Estimates, from a fitted model

Columns: ML-estimated shear modulus G [GPa]; ML-estimated thermal conductivity [W/(m K)]
NbGa4Mo18S27: 38.8, 2.83
HoBe3: 76, 33.6
Ti0.885La0.1064Ca0.0056O0.0018: 38.5, 4.52
YIn3F12: 30.6, 1.81
Mn3Ni2O8: 79, 5.3
Na3Cd3Hg6Se4Cl13: 9.4, 0.382
SrBaCrNbO6: 96, 2.38
MgCo5: 63, 45.1